Formula, Method, Gibbs energy of GB segregation [eV]
Tc in Ni at 600 K, ML-r2SCAN meta-GGA, -0.22
Ru(B) alloy at 400 K, ML-r2SCAN meta-GGA, -1.69